To the reader: each result here is what a machine-learned model estimates the named functional would give, not a calculation or measurement. Some random noise has been added.

Q: What is the ML-estimated r2SCAN segregation energy per atom (most stable interface position minus a position inside the semiconductor) for the Mn interstitial in the interfacial region of amorphous Zr0.8Sc0.2O1.9/Ge(001) (remark: an idealized interface; a learned potential made the glass)? A: about -1.2 eV.
At the ML-estimated r2SCAN level, the segregation energy (best interface site versus semiconductor bulk, negative values favour pile-up) for the Cr_i defect located at the Si(001)/PtGe2 boundary (remark: an idealized interface) is -1.2 eV.
The predicted interface segregation energy (referenced to the dopant inside the semiconductor, negative if the best interface site attracts it) for one Al atom in place of a host Si atom in the interfacial region of YIn3/Si(001) (remark: an idealized interface), using ML-estimated r2SCAN, is about -1.3 eV.
The energy of segregation (dopant at the optimal interface site minus dopant in the semiconductor) that ML-estimated r2SCAN assigns to a single F interstitial at the plane of contact between Li (bcc) and Ge(001) (remark: an idealized interface) is -2.0 eV.
Modelling an interface between ScSi (CrB type) and SiGe(001) containing one As atom in place of a host Si atom (remark: an idealized interface) with ML-estimated r2SCAN, one finds that the segregation energy per atom (most stable interface position minus a position inside the semiconductor) is -1.9 eV.
With ML-estimated r2SCAN, the dopant segregation energy for the Yb3Ge5 (AlB2 type with ordered vacancies)/Ge(111) heterointerface hosting an interstitial Ni atom (remark: an idealized interface) is about -1.7 eV.
Result for YCu5 on Si(001) with an extra vanadium atom between lattice sites at the interface (remark: an idealized interface), ML-estimated r2SCAN level, interface segregation energy: about -2.1 eV.
What does ML-estimated r2SCAN give for the segregation energy (negative when the best interface site is more stable than a site inside the semiconductor) of the Se-on-Ge substitution at the plane of contact between VNi2 (relaxed from COD 1523674) and Ge(001) (remark: an idealized interface)? -2.46 eV.
Q: What is the ML-estimated r2SCAN segregation energy (energy change on moving the dopant from inside the semiconductor to its most stable interface site) for an interface between amorphous Si0.9Ge0.1O2 and Si(001) containing an interstitial Mo atom (remark: an idealized interface; a learned potential made the glass)? A: -1.10 eV.
Modelling substitutional Be on the Si site at the interface of Si(001) with an overlayer of Ca (remark: an idealized interface) with ML-estimated r2SCAN, one finds that the interfacial segregation energy is -2.1 eV.
Within the ML-estimated r2SCAN approximation, the segregation energy (energy change on moving the dopant from inside the semiconductor to its most stable interface site) for the Mn interstitial at the interface between Rh2Ge and SiGe(001) (remark: an idealized interface) takes the value -2.1 eV.
Applied to interstitial Hf at the interface between Nb3Ge and Ge(111) (remark: an idealized interface), ML-estimated r2SCAN gives the energy of segregation (dopant at the optimal interface site minus dopant in the semiconductor) as -2.59 eV.
If ML-estimated r2SCAN is used for interstitial Fe at the boundary between Si(111) and a film of Pd5In3 (relaxed from COD 1539292) (remark: an idealized interface), the resulting segregation energy (minimum dopant energy over interface sites minus its energy within the semiconductor) is about -1.5 eV.
In ML-estimated r2SCAN, the interface segregation energy (lowest-energy interface site minus semiconductor bulk site) associated with the TiOs/Si(111) interface with Se on the Si sublattice (remark: an idealized interface) is about -2.3 eV.
